Output of a DFT surrogate for materials that may not exist.

Crystal & Symmetry & Case & Method & Defect formation energy [eV] \\
\hline
Ru3Ba6O14 & P3, trigonal & neutral oxygen vacancy (V_O), O-rich limit & ML-r2SCAN meta-GGA & 1.6 \\
ZnPd9Cr2 & P4/mmm, tetragonal & neutral palladium vacancy (V_Pd), Pd-rich limit & ML-r2SCAN meta-GGA & 1.2 \\
ZrTb2Se5 & Pnma, orthorhombic & neutral terbium vacancy (V_Tb), Tb-rich limit & ML-r2SCAN meta-GGA & 7.0 \\
ZrSr4N4 & P-1, triclinic & neutral nitrogen vacancy (V_N), N-rich limit & ML-r2SCAN meta-GGA & 2.6 \\
Co4Al2O9 & P-3c1 & neutral Al vacancy, Al-rich & ML-r2SCAN meta-GGA & 10.7 \\
FeGaO3 & Pna21 & neutral Ga vacancy, Ga-rich & ML-r2SCAN+U & 7.8 \\
CsCuRh2O4 & P-6m2 & neutral Cu vacancy, Cu-rich & ML-r2SCAN meta-GGA & 0.6 \\
InMnAu & Imma, orthorhombic & neutral gold vacancy (V_Au), Au-rich limit & ML-r2SCAN meta-GGA & 1.1 \\
AgCa4LiAs2Se2 & Pmmn, orthorhombic & neutral selenium vacancy (V_Se), Se-rich limit & ML-HSE06 hybrid DFT & 4.8 \\
AgMg2GaSe4 & Cm & neutral Se vacancy, Se-rich & ML-r2SCAN+rVV10 & 1.9 \\
Pr7UN8 & Fm-3m & neutral N vacancy, N-rich & ML-r2SCAN+rVV10 & 3.5 \\
BaZn2Ti2O7 & Imm2 & neutral O vacancy, O-rich & ML-r2SCAN meta-GGA & 4.7 \\
MgGa2O10Se3 & Pmna, orthorhombic & neutral gallium vacancy (V_Ga), Ga-rich limit & ML-r2SCAN meta-GGA & 8.3 \\
Ti2MnBa3O9 & P63mc, hexagonal & neutral oxygen vacancy (V_O), O-rich limit & ML-r2SCAN meta-GGA & 3.2 \\
Rh12Mg4B & Im-3m, cubic & neutral magnesium vacancy (V_Mg), Mg-rich limit & ML-r2SCAN meta-GGA & 3.3 \\
Ni2Al & I4/mcm, tetragonal & neutral aluminum vacancy (V_Al), Al-rich limit & ML-r2SCAN meta-GGA & 2.7 \\
K2ZnSnO4 & Pc & neutral Zn vacancy, Zn-rich & ML-r2SCAN meta-GGA & 6.5 \\
C9H9N5O & P-1, triclinic & neutral nitrogen vacancy (V_N), N-rich limit & ML-r2SCAN meta-GGA & 0.9 \\
HfMnN & P21/m, monoclinic & neutral nitrogen vacancy (V_N), N-rich limit & ML-r2SCAN meta-GGA & 3.5 \\
perovskite calcium stannate & - & neutral oxygen vacancy (V_O), O-rich limit & ML-r2SCAN meta-GGA & 4.8 \\
Hf4CN3 & P4/mmm & neutral Hf vacancy, Hf-rich & ML-r2SCAN meta-GGA & 2.5 \\
Cr5Al5La2Sr2O18 & P4/mmm, tetragonal & neutral oxygen vacancy (V_O), O-rich limit & ML-r2SCAN meta-GGA & 5.5 \\
In2Mg5S8 & P-3m1, trigonal & neutral sulfur vacancy (V_S), S-rich limit & ML-r2SCAN+rVV10 & 1.8 \\
Sc4HfN5 & I4/m & neutral N vacancy, N-rich & ML-r2SCAN meta-GGA & 4.6 \\
GaMnPo2 & P-6m2, hexagonal & neutral manganese vacancy (V_Mn), Mn-rich limit & ML-r2SCAN meta-GGA & 0.7 \\
Rh2GaSn & I4/mmm & neutral Rh vacancy, Rh-rich & ML-r2SCAN meta-GGA & 0.8 \\
ZnTi2Si3 & C2221, orthorhombic & neutral titanium vacancy (V_Ti), Ti-rich limit & ML-r2SCAN meta-GGA & 3.6 \\
Al3Sn2 & P-3m1, trigonal & neutral aluminum vacancy (V_Al), Al-rich limit & ML-r2SCAN meta-GGA & 0.3 \\
AcSiBO5 & P31, trigonal & neutral silicon vacancy (V_Si), Si-rich limit & ML-r2SCAN meta-GGA & 12.6 \\
TaKS5 & P21/c, monoclinic & neutral sulfur vacancy (V_S), S-rich limit & ML-HSE06 hybrid DFT & 0.5 \\
La2SrO4 & Pnma, orthorhombic & neutral oxygen vacancy (V_O), O-rich limit & ML-r2SCAN meta-GGA & 6.6 \\
Co7Pd & Fm-3m & neutral Co vacancy, Co-rich & ML-r2SCAN meta-GGA & 1.4 \\